Estimated by a model fitted to DFT

bixbyite In2O3 (space group Ia-3), Hf on In's site next to Si on O's site by surrogate HSE06 => complex binding energy (isolated defects minus complex) for (Hf_In-Si_O)^3+ from Hf_In^1+ + Si_O^2+ -0.67 eV
4H-SiC (space group #186), N–Be defect pair (N_i–Be_i) by ML-predicted HSE06 (remark: shallow levels aren't counted) => (1-/1+) thermodynamic transition level above the valence band edge 2.89 eV
cubic ZnS, Se–Ag defect pair (SeS–AgZn) by ML-estimated HSE06 => complex binding energy (isolated defects minus complex) for (Ag_Zn-Se_S)^1+ from Ag_Zn^0 + Se_S^1+ 0.44 eV
ZnGaInO4 (space group #10), Si–Ag defect pair (SiIn–AgGa), an ordered alloy by ML-predicted HSE06 => complex binding energy (isolated defects minus complex) for (Ag_Ga-Si_In)^1- from Ag_Ga^2- + Si_In^1+ 0.92 eV
α-quartz SiO2, vacancy–Sc defect pair (VO–ScSi) by surrogate HSE06 (remark: shallow levels aren't counted) => (1-/1+) thermodynamic transition level above the valence band edge 4.2 eV
monoclinic ZrO2, Ta–Al defect pair (TaZr–AlZr) by ML-predicted HSE06 (remark: shallow levels aren't counted) => (0/1+) thermodynamic transition level above the valence band edge 0.71 eV
rutile TiO2 (space group #136), F–Ca defect pair (FO–CaTi) by ML-HSE06 (remark: shallow levels aren't counted) => (1-/1+) thermodynamic transition level above the valence band edge 0.55 eV
sphalerite zinc telluride, pair made of titanium incorporated on the zinc sublattice and boron incorporated on the zinc sublattice by estimated HSE06 (remark: shallow levels aren't counted) => (1+/2+) thermodynamic transition level above the valence band edge 0.47 eV